Approximate values from a learned model for materials that may not exist:

Q: What does ML-r²SCAN+U give for K3CaNp2O9 (space group P3m1)?
A: The hole effective mass m_h* is 16.2 m0.

Task: estimate the ML-r2SCAN meta-GGA result for In2 Mo1 O8 Si1 (space group Cmmm, No. 65).
Answer: hole effective mass m_h* 1.76 m0

Task: estimate the ML-r²SCAN+rVV10 result for Ba2GeS4 (space group P21/m).
Answer: hole effective mass m_h* 0.98 m0

Task: estimate the ML-r²SCAN+rVV10 result for Ca8 H6 O2 P2 (space group P-1, No. 2).
Answer: hole effective mass m_h* 1.38 m0

Task: estimate the ML-r²SCAN+U result for Al1 Fe1 Ga6 O18 Sr6 (space group R-3, No. 148).
Answer: hole effective mass m_h* 17.2 m0

Q: What does ML-r²SCAN+rVV10 give for Ge1 Mg2 Te4 (space group I-4, No. 82)?
A: The hole effective mass m_h* is 0.73 m0.

Task: estimate the ML-r²SCAN+rVV10 result for Sr2ZnBiAs (space group Pm).
Answer: hole effective mass m_h* 0.221 m0

Task: estimate the ML-r2SCAN meta-GGA result for Ca2MgO3 (space group P-3m1).
Answer: hole effective mass m_h* 1.83 m0